ML estimates for known or invented materials:

## orthorhombic NaBr·H2O (No. 63)
ML-HSE06 results
ε_∞: 2.51

## orthorhombic WO2Cl2 (No. 26)
ML-r²SCAN and r²SCAN+rVV10 results
ε_∞: 3.88

## AlSi2ON3 (P1)
ML-HSE06 results
ε_∞: 3.54

## monoclinic C14H15NO3S (No. 4)
ML-r2SCAN results
ε_∞: 2.77

## Rb2Si2O5 (Ccc2)
ML-HSE06 results
ε_∞: 2.29

## BeCaCu2Se2F2 (C2/c)
ML-r2SCAN results
ε_∞: 5.56

## orthorhombic CaNaI3 (No. 70)
ML-r2SCAN results
ε_∞: 3.32

## tetragonal ZnCl4 (No. 141)
ML-HSE06 results
ε_∞: 3.02

## Tl2YPuS4 (P2/m)
ML-HSE06 results
ε_∞: 6.49

## rhombohedral Al3MgSbO8 (No. 166)
ML-r²SCANh results
ε_∞: 2.96

## Ta4Sb8Mo3O36 (P2221)
ML-r²SCAN+U and HSE06 results
ε_∞: 4.19

## Ga2ZrO5 (C2/m)
ML-r2SCAN results
r2SCAN electronic dielectric constant: 3.83

## trigonal SnPtGdLi (No. 149)
ML-r2SCAN results
ε_∞: 19.3

## orthorhombic In2Ca3As4 (No. 58)
ML-r2SCAN results
ε_∞: 10.4

## triclinic NiZnGdBF10 (No. 2)
ML-HSE06 results
ε_∞: 2.10

## Sr2FePuO6 (Pnma)
ML-r²SCAN+U and HSE06 results
ε_∞: 4.91

## trigonal ordered CdSe0.5S1.5 (No. 156)
ML-HSE06 results
ε_∞: 6.76

## monoclinic Mn2Mg2TeS3 (No. 5)
ML-HSEsol results
ε_∞: 4.67

## triclinic ZnTi6Cs2As2H4O21 (No. 2)
ML-r2SCAN results
r2SCAN electronic dielectric constant: 3.53

## orthorhombic CuTlTeS3 (No. 31)
ML-r2SCAN results
r2SCAN electronic dielectric constant: 8.8

## rhombohedral U3CeTl2O12 (No. 166)
ML-r2SCAN results
ε_∞: 4.67

## Li4Tc2SbSe2H3 (P-4m2)
ML-r2SCAN results
r2SCAN electronic dielectric constant: 11.1

## rhombohedral La6TeO12 (No. 148)
ML-r2SCAN results
r2SCAN electronic dielectric constant: 4.08

## tetragonal Ga5B3As8 (No. 81)
ML-HSEsol results
ε_∞: 10.8

## Zn2Fe3O8 (P63mc)
ML-HSE06 results
ε_∞: 7.26

## Ca3InP3 (Pnma)
ML-r2SCAN results
r2SCAN electronic dielectric constant: 8.3

## monoclinic MoCu2O4 (No. 15)
ML-r2SCAN results
r2SCAN electronic dielectric constant: 8.1

## EuBr2 (P21/c)
ML-HSE06 results
ε_∞: 3.53

## Ba2LuO3(O2) (C2/m)
ML-HSE06 results
ε_∞: 3.48

## rhombohedral Al3KFr2F12 (No. 166)
ML-HSE06 results
ε_∞: 2.06

## monoclinic Y3LaS6 (No. 11)
ML-r2SCAN results
ε_∞: 6.20

## triclinic PSbF10 (No. 2)
ML-HSE06 results
ε_∞: 1.90